Estimates for ideal, clean interfaces

a cementite-type Cr3C(001)/rhombohedral RbLuS2(0001) stack was studied in ML-r²SCAN+rVV10 (remark: this method failed a lab check: work of separation), where its work of separation equals 0.46 J/m².

a hexagonal Ti2AlC(0001)/tetragonal TiGa3(001) stack was studied in ML-r²SCAN+rVV10, where its work of separation equals 4.33 J/m².

a trigonal Ta2C(0001)/tetragonal NbPd3(001) stack was studied in ML-r²SCAN+rVV10, where its work of separation equals 5.5 J/m².

Within ML-r²SCAN+rVV10, a cubic ZrB12(111)/hexagonal LaZn5(0001) stack is found to have a work of separation of 4.28 J/m².

a tetragonal NbPd3(112)/D019 Ti3Al(0001) stack was studied in ML-r²SCAN+rVV10, where its work of separation equals 4.66 J/m².

Within ML-r²SCAN+rVV10, a fluorite-type PtIn2(111)/rhombohedral Ca2AsI(0001) stack (remark: this method failed a lab check: work of separation) is found to have a work of separation of 0.31 J/m².

Within ML-r²SCAN+rVV10, a cubic CoAl(100)/orthorhombic ScGe(001) stack is found to have a work of separation of 4.45 J/m².

Within ML-r²SCAN+rVV10, an orthorhombic TiGe2(010)/trigonal Ti6O(0001) stack is found to have a work of separation of 3.91 J/m².

Within ML-r²SCAN+rVV10, Ru(0001) deposited on SrHfO3(001) (orthorhombic perovskite structure) (remark: this method failed a lab check: a work of adhesion's change between two substrates) is found to have a work of separation of 1.61 J/m².

a tetragonal NbPd3(001)/cubic LaPb3(100) stack was studied in ML-r²SCAN+rVV10, where its work of separation equals 2.46 J/m².

Within ML-r²SCAN+rVV10, C2/m NbSb2(20-1) on F-43m NiMnSb(100) is found to have a work of separation of 2.16 J/m².

Au(001) on Mo2N(001) (anti-anatase structure) was studied in ML-r²SCAN+rVV10 (remark: this method has passed no lab check, and failed one on pairs that react), where its work of separation equals 2.74 J/m².

a cubic Yb(100)/tetragonal RbAlF4(001) stack was studied in ML-r²SCAN+rVV10 (remark: this method failed a lab check: work of separation), where its work of separation equals 0.16 J/m².

a hexagonal AlB2(10-11)/orthorhombic BaZnF4(010) stack was studied in ML-r²SCAN+rVV10 (remark: this method failed a lab check: work of separation), where its work of separation equals 0.81 J/m².

Tl(0001) deposited on Si-terminated La2SiO5(010) (X1 oxyorthosilicate structure) was studied in ML-r²SCAN+rVV10 (remark: this method failed a lab check: a work of adhesion's change between two substrates), where its work of separation equals 0.45 J/m².

Within ML-r²SCAN+rVV10, a tetragonal TiAl3(101)/tetragonal TmOI(001) stack (remark: this method failed a lab check: work of separation) is found to have a work of separation of 0.52 J/m².

Within ML-r²SCAN+rVV10, a cubic LaNi2(100)/monoclinic LuNbO4(010) stack (remark: this method failed a lab check: work of separation) is found to have a work of separation of 1.38 J/m².

a fcc Cu(111)/rhombohedral CaCN2(01-12) stack was studied in ML-r²SCAN+rVV10 (remark: this method failed a lab check: work of separation), where its work of separation equals 0.78 J/m².

a CuAu-I-type MnPt(101)/CsCl-type PrMg(110) stack was studied in ML-r²SCAN+rVV10, where its work of separation equals 2.74 J/m².

Within ML-r²SCAN+rVV10, a hexagonal Ta3AlC2(0001)/rhombohedral B6P(01-12) stack (remark: this method failed a lab check: work of separation) is found to have a work of separation of 5.04 J/m².

Within ML-r²SCAN+rVV10, a tetragonal WB(001)/tetragonal CuGaSe2(110) stack (remark: this method failed a lab check: work of separation) is found to have a work of separation of 1.36 J/m².

Within ML-r²SCAN+rVV10, a hexagonal Mn5Ge3(10-10)/B2 TbZn(100) stack is found to have a work of separation of 3.07 J/m².

Within ML-r²SCAN+rVV10, a cubic YB6(110)/orthorhombic Sc2Te3(001) stack (remark: this method failed a lab check: work of separation) is found to have a work of separation of 1.48 J/m².

Within ML-r²SCAN+rVV10, a rhombohedral PdCoO2(01-15)/L12-ordered CuAu3(111) stack is found to have a work of separation of 2.08 J/m².

a cubic Ir(100)/orthorhombic perovskite BaTiO3(010) stack was studied in ML-r²SCAN+rVV10 (remark: this method failed a lab check: work of separation), where its work of separation equals 1.67 J/m².

an orthorhombic Cu3Sn(100)/hexagonal GaN(0001)B stack was studied in ML-r²SCAN+rVV10 (remark: this method failed a lab check: work of separation), where its work of separation equals 2.2 J/m².

Within ML-r²SCAN+rVV10, Pnma MgB4(001) on I4/mcm KInTe2(110) is found to have a work of separation of 1.11 J/m².

an orthorhombic Ru2Si(001)/α-GaGeTe(0001) stack was studied in ML-r²SCAN+rVV10 (remark: this method failed a lab check: work of separation), where its work of separation equals 0.81 J/m².

Within ML-r²SCAN+rVV10, Fd-3m NdMg2(110) on Fm-3m TbAs(100) is found to have a work of separation of 1.74 J/m².

Pnma SrTa2O6(100) on Pm-3m PbTiO3(110) was studied in ML-r²SCAN+rVV10, where its work of separation equals 2.47 J/m².

Within ML-r²SCAN+rVV10, Fm-3m Be2C(111) on F-43m BN(100) is found to have a work of separation of 3.18 J/m².

Within ML-r²SCAN+rVV10, a marcasite-type OsSb2(010)/cubic CsHgF3(100) stack is found to have a work of separation of 1 J/m².